Surrogate-model predictions (not first-principles results)

formula & functional & remark & adhesion work (no more than twice the surface energy of the metal) [J m⁻²] \\
\hline
K(110) on LiCl(001) (rock salt structure) & ML-r2SCAN+rVV10 & this method failed a lab check & 0.189 \\
Bi(0001) on ZrSiO4(100) (zircon structure) & ML-r2SCAN+rVV10 & this method failed a lab check & 0.358 \\
Cu3Au(111) bonded to B-terminated CuAl2-type dimolybdenum boride (001) & ML-r2SCAN+rVV10 & this method failed a lab check & 3.24 \\
zinc(0001) bonded to MnP-type iridium monosilicide (010) & ML-r2SCAN+rVV10 & this method failed a lab check & 1.14 \\
aluminum(111) bonded to K2NiF4-type strontium orthotitanate (001) & ML-r2SCAN+rVV10 & this method failed a lab check & 1.12 \\
tungsten(110) bonded to β-NaFeO2-type lithium gallate (010) & ML-r2SCAN+rVV10 & this method failed a lab check & 2.17 \\
lead(001) bonded to X1 oxyorthosilicate-type lanthanum oxyorthosilicate (−101) & ML-r2SCAN+rVV10 & this method failed a lab check & 0.453 \\
zinc(0001) bonded to wurtzite-type beryllium oxide (10−10) & ML-r2SCAN+rVV10 & this method failed a lab check & 0.444 \\
Au(111) on MgWO4(010) (wolframite structure) & ML-r2SCAN+rVV10 & this method failed a lab check & 0.53 \\
Ag(111) on YOF(0001) (rhombohedral oxyfluoride structure) & ML-r2SCAN+rVV10 & this method failed a lab check & 0.427 \\
indium(101) bonded to α-MoB-type tungsten monoboride (112) & ML-r2SCAN+rVV10 & this method failed a lab check & 1.02 \\
nickel(111) bonded to calcium hexaboride-type yttrium hexaboride (111) & ML-r2SCAN+rVV10 & this method failed a lab check & 2.96 \\
magnesium(0001) bonded to MnP-type iridium monosilicide (011) & ML-r2SCAN+rVV10 & this method failed a lab check & 1.33 \\
iridium(111) bonded to fluorite-type nickel disilicide (111) & ML-r2SCAN+rVV10 & this method failed a lab check & 3.93 \\
Na(110) on MoN-ended MoN(11−20) (δ-MoN structure) & ML-r2SCAN+rVV10 & this method failed a lab check & 0.54 \\
bismuth(0001) bonded to ThH2-type diplatinum silicide (100) & ML-r2SCAN+rVV10 & this method failed a lab check & 0.63 \\
Pd(001) on MgF2(100) (rutile structure) & ML-r2SCAN+rVV10 & this method failed a lab check & 0.456 \\
gold(111) bonded to rhombohedral oxyfluoride-type yttrium oxyfluoride (0001) & ML-r2SCAN+rVV10 & this method failed a lab check & 0.447 \\
Rh(111) on Nb2C(01−11) (anti-CdI2 structure) & ML-r2SCAN+rVV10 & this method failed a lab check & 4.75 \\
titanium nitride (001) bonded to B-terminated aluminium diboride-type aluminum diboride (0001) & ML-r2SCAN+rVV10 & this method failed a lab check & 1.88 \\
nickel(001) bonded to andalusite-type Al2SiO5(101) & ML-r2SCAN+rVV10 & this method failed a lab check & 1.15 \\
Os(0001) on Al-ended V2AlC(0001) (211 MAX structure) & ML-r2SCAN+rVV10 & this method failed a lab check & 4.61 \\
Cd(0001) on Y2Si2O7(110) (thortveitite structure) & ML-r2SCAN+rVV10 & this method failed a lab check & 0.55 \\
silver(001) bonded to X1 oxyorthosilicate-type lanthanum oxyorthosilicate (−101) & ML-r2SCAN+rVV10 & this method failed a lab check & 0.73 \\